Properties predicted by machine learning (not simulated directly)

Crystal; Symmetry; Theory; Estimated band-gap energy [eV]
LuMoO3; Pnma; ML-GW (G0W0 from r2SCAN); 2.66
RbC4O3N2H4Br; P21/c; ML-DFT-HSE06; 4.31
CaGaN4PSr; I-4; ML-DFT-HSE06; 4.46
Mg2Na3SbTe6; P-3; ML-DFT-HSE06; 0.56
Y11Ta5O28; C2/m; ML-DFT-HSE06; 1.33
Ag4AsSe3; Cc; ML-DFT-HSE06; 0.04
K4TePtC4O12; C2/m; ML-DFT-HSE06; 3.44
AsCuF5; P21; ML-DFT-HSE06; 4.31
C5H9Cl5WNO2; P21; ML-DFT-HSE06; 2.27
Ba2I3Br; Pba2; ML-DFT-HSE06; 4.58
Cd3SeTe2; Cc; ML-G0W0 with spin-orbit coupling; 1.47
C15N6Ni26Sr13; P4/mmm; ML-DFT-HSE06; 0.00
C12H17BO4S; P-1; ML-DFT-HSE06; 4.63
Sr2GaTaO6; Fm-3m; ML-DFT-HSE06; 5.72
Ra2S6VZr; Fm-3m; ML-DFT-HSE06; 0.05
Ba2Y2CuPtO8; Pnma; ML-DFT-HSE06; 3.07